We used a machine-learned model to estimate what the named method would give for every value below; these are not calculations or measurements. Some random noise has been added.

According to ML-estimated HSE, the binding energy (neutral pair from neutral constituents, energy released on pairing) for the Pdᵢ–Cu_Ge pair in α-germanium equals 1.0 eV.
The vacancy-dopant cluster binding energy (amount by which the neutral cluster lies below all its isolated neutral parts) obtained with ML-estimated HSE for a dopant-vacancy complex of composition Si2Se2V in diamond-cubic Ge (Fd-3m) is about 4.3 eV.
For the complex formed when interstitial Ti joins a vacancy decorated with two Sb on adjacent substitutional sites in Si (remark: all defects neutral), the ML-estimated HSE interstitial-to-cluster binding energy is 1.60 eV.
Within ML-estimated HSE, the association energy for neutral pair from neutral constituents (energy released on pairing) for substitutional Ag on the Si site neighboring substitutional Fe on the Si site in zinc blende SiGe (an ordered alloy) comes to -0.1 eV.
For the binding energy (positive if they attract) (between neutral defects) for a defect pair of the nitrogen interstitial and a substitutional niobium impurity in silicon, the ML-estimated HSE value is 3.0 eV.
The ML-estimated HSE data give the binding energy E<sub>b</sub> (neutral defects, positive = bound) for the Ta-Ru pair (Ta<sub>i</sub>–Ru<sub>i</sub>) in zinc blende SiGe (an ordered alloy) as 1.26 eV.
Applied to the selenium-selenium pair (Se_Ge–Se_Ge) in α-germanium, ML-estimated HSE gives the binding energy (positive if they attract) (between neutral defects) as 2.0 eV.
The interstitial-to-cluster binding energy for the Sb4V complex in germanium with a single Ta interstitial attached (remark: all defects neutral), according to ML-estimated HSE, is 1.5 eV.
Turning to the N(Si)-Moᵢ associate in Si, the ML-estimated HSE binding energy (positive if they attract) (between neutral defects) amounts to 1.91 eV.
Note on a single Zn interstitial attached to a vacancy whose nearest neighbours include three P in diamond cubic silicon (Fd-3m, #227): interstitial detachment energy (cost of moving the added interstitial far from the cluster, all species neutral) with ML-estimated HSE is 4.98 eV.
The interstitial-to-cluster binding energy obtained with ML-estimated HSE for a single Ag interstitial added to a dopant-vacancy complex of composition N4V in diamond-cubic germanium (Fd-3m, #227) (remark: all defects neutral) is about 2.5 eV.
System: a pair made of substitutional Mg and the Hf interstitial in Ge; functional: ML-estimated HSE; pairing energy (energy cost of separating the pair) for neutral pair from neutral constituents: 1.86 eV.
With the ML-estimated HSE functional, the binding energy (positive if they attract) (between neutral defects) for substitutional Ru complexed with substitutional Li (Ru(Ge)–Li(Ge)) in diamond-cubic germanium (Fd-3m) works out to about 1.58 eV.
This section concerns the complex formed by arsenic at the silicon position and boron at the germanium position (As_Si–B_Ge) in zinc-blende Si0.5Ge0.5 (ordered alloy structure), whose binding energy (positive if they attract) (between neutral defects) in ML-estimated HSE is about 1.46 eV.
[ML-estimated HSE] The Eb for neutral pair from neutral constituents (energy cost of separating the pair) for the F_{Ge}–N_{Ge} pair in diamond-cubic germanium is about 2.2 eV.
With the ML-estimated HSE functional, the binding energy (positive if they attract) (between neutral defects) for Al_Ge-Zr_i in zinc-blende Si0.5Ge0.5 (ordered alloy) works out to 1.8 eV.
For interstitial F trapped by the vacancy-centred Ga2V cluster in germanium, we find the ML-estimated HSE neutral-interstitial binding energy to be 2.8 eV.
The binding energy (positive if they attract) (between neutral defects) that ML-estimated HSE assigns to the (Cu_Si–F_Si) defect complex in silicon-I is about 2.1 eV.
